# Output of a DFT surrogate (not calculations)

Calculations on Ti$_2$BaO$_4$ [P-1, triclinic] (300 K) with ML-r²SCAN+U yield an isotopically pure lattice thermal conductivity of 5.2 W/m-K.
With ML-DFT-r2SCAN, we obtain for BaAsO3 [P1] (at 300 K) an isotopically pure lattice thermal conductivity of 0.98 W/m-K.
With ML-DFT-r2SCAN, we obtain for Hf$_5$K$_4$O$_{12}$(10-11) [P-3m1, trigonal] an ionization potential of 4.91 eV.
With ML-DFT-r2SCAN, we obtain for a TiPt$_3$/InAlP$_2$(110) stack an interfacial energy γ of 0.54 J/m2.
With ML-DFT-r2SCAN, we obtain for amorphous Zr$_{0.33}$Bi$_{0.31}$Ta$_{0.29}$Ga$_{0.07}$O$_{1.96}$ (remark: a learned potential made the glass) a static dielectric constant ε$_0$ of 23.1.
With ML-r²SCAN+rVV10, we obtain for Cu(001) on top of Ti-ended 211 MAX-structured Ti$_2$GaC(0001) (remark: this method failed a lab check) an interfacial cleavage energy of 4.29 J/m2.
With ML-RPBE, we obtain for Hg$_2$Te(101) [P-4m2, tetragonal] a C adsorption energy (RPBE) of 4.80 eV.
Calculations on the Ca$_4$As$_2$O(001)/SrO(100) interface with ML-r²SCAN+rVV10 with HSE06 band edges yield a ΔE$_v$ (film relative to the substrate) of 2.60 eV.
With ML-r²SCAN+rVV10, we obtain for a neutral bismuth monovacancy in Bi$_4$As$_2$Se$_3$ [P-3m1, trigonal] (Bi-rich growth conditions) a defect formation energy of 2.01 eV.
Calculations on Ni$_3$Pt deposited on Al$_2$O$_3$ with ML-DFT-r2SCAN (remark: a learned potential made the glass; this method failed a lab check) yield an effective work function of the metal on the dielectric of 4.69 eV.
Calculations on the (31-4) surface of HgGa2Br6 [C2/c] (from the bulk band edges) with ML-r²SCAN+rVV10 yield an ionization potential of 6.78 eV.
Calculations on a boron atom occupying a nitrogen lattice site in TiGa$_2$MgN$_4$ [I-42m, tetragonal] (growth conditions giving the lowest defect formation energy) with ML-r²SCAN with HSE06 band edges (remark: further charges may be stable) yield a formation energy ΔE$_f$ with the Fermi level at the center of the bandgap of 4.56 eV.
Calculations on NaFr$_2$SbBr$_6$ [Fm-3m, cubic] with ML-r²SCAN+rVV10 yield a predicted band gap of 2.82 eV.
Calculations on the (01-1) surface of In2SiSb2Se7S3 [P1] (from the bulk band edges) with ML-DFT-r2SCAN yield an ionization potential of 6.16 eV.
With ML-DFT-r2SCAN, we obtain for Ba$_3$Ge$_6$O$_{12}$N$_2$ [P-3, trigonal] an electron effective mass of 0.42 mₑ.
Calculations on amorphous In67B33 oxide with ML-r²SCAN with HSE06's shift (remark: a learned potential made the glass; this method failed a lab check) yield a predicted Tauc bandgap E$_g$ of 2.86 eV.
With ML-r²SCAN+rVV10, we obtain for the (10-1) surface of Zr2Te3 [C2/m] an E$_{surf}$ of 0.48 J/m2.
Calculations on dilute-limit Bi incorporation in fcc Au with ML-DFT-r2SCAN yield an impurity solution energy relative to its pure element of 0.75 eV.
Calculations on a HfNi$_2$Ga/AlGaN$_2$(000-1) stack with ML-DFT-r2SCAN yield an interfacial energy γ of 0.52 J/m2.
Calculations on interstitial oxygen in NiCdO$_2$ [P6$_4$22, hexagonal] (growth conditions giving the lowest defect formation energy) with ML-r²SCAN+rVV10 with HSE06 band edges (remark: further charges may be stable) yield a formation energy ΔE$_f$ with the Fermi level at the center of the bandgap of 2.37 eV.
With ML-HSE06 with spin–orbit coupling, we obtain for In0.1875Ga0.8125N/Mg0.0625Cd0.125Zn0.8125O on GaN(0001) (remark: this method failed a lab check) a ΔE$_c$ (second layer relative to the first layer) of -0.07 eV.
With ML-DFT-r2SCAN, we obtain for Ag$_4$YCa$_3$ [P4/mmm, tetragonal] an enthalpy of formation of -0.28 eV atom⁻¹.
Calculations on amorphous silicon boron zirconium oxynitride (Si$_{0.55}$B$_{0.35}$Zr$_{0.1}$O$_{1.282}$N$_{0.362}$) with ML-r²SCAN+rVV10 (remark: a learned potential made the glass) yield a mass density ρ$_m$ of 2.56 g/cm^3.
Calculations on the CaF$_2$(111)/KLaTe$_2$(10-14) interface with ML-r²SCAN+rVV10 with HSE06 band edges yield a ΔE$_v$ (film relative to the substrate) of -5.36 eV.